Machine-learning estimates, not calculations

formula, symmetry, system, functional, result
monoclinic O2Zr, -, Se_{O}-Se_{O} associate, ML-hybrid DFT (HSE06), complex binding energy (energy cost of separating the pair) for Se_{O}⁺² + Se_{O}⁺⁴ -> (Se_{O}-Se_{O})⁺⁶ -0.16 eV
alpha-quartz SiO2, P3221, Na on Si's site next to Si on O's site, surrogate hybrid DFT (HSE06), complex binding energy (energy cost of separating the pair) for Na_{Si}⁺¹ + Si_{O}⁺² -> (Na_{Si}-Si_{O})⁺³ 9.78 eV
Si, -, Ga_{Si}-Pd_{Si} associate, ML-hybrid DFT (HSE06), complex binding energy (energy cost of separating the pair) for Ga_{Si}⁻¹ + Pd_{Si}⁺¹ -> (Ga_{Si}-Pd_{Si})⁰ 0.8 eV
ferroelectric orthorhombic HfO2, -, B_{Hf}-V_{O} associate, ML-hybrid DFT (HSE06), complex binding energy (energy cost of separating the pair) for B_{Hf}⁻¹ + V_{O}⁰ -> (B_{Hf}-V_{O})⁻¹ 0.68 eV
4H-SiC, P63mc, "interstitial Co next to interstitial vanadium (V, which isn't a vacancy)", ML-predicted hybrid DFT (HSE06), complex binding energy (energy cost of separating the pair) for Fermi energy at the conduction band edge 1.23 eV
bixbyite In2O3, -, Ag_{In}-W_{In} associate, estimated hybrid DFT (HSE06), complex binding energy (energy cost of separating the pair) for Ag_{In}⁻¹ + W_{In}⁺³ -> (Ag_{In}-W_{In})⁺² 1.57 eV
alpha-Al2O3, -, P_{O}-Zn_{Al} associate, ML-predicted hybrid DFT (HSE06), complex binding energy (energy cost of separating the pair) for P_{O}⁻¹ + Zn_{Al}⁻¹ -> (P_{O}-Zn_{Al})⁻² -0.22 eV
BN, F-43m, Cl on N's site next to interstitial H, ML-estimated hybrid DFT (HSE06), complex binding energy (energy cost of separating the pair) for Cl_{N}⁺² + H_{i}⁺¹ -> (Cl_{N}-H_{i})⁺³ -1.16 eV
beta-Ga2O3, C2/m, C_{Ga}-V_{O} associate, ML-hybrid DFT (HSE06), complex binding energy (energy cost of separating the pair) for neutral defects 0.61 eV
wurtzite GaN, P63mc, Lu on Ga's site next to Si on Ga's site, estimated hybrid DFT (HSE06), complex binding energy (energy cost of separating the pair) for neutral defects 0.12 eV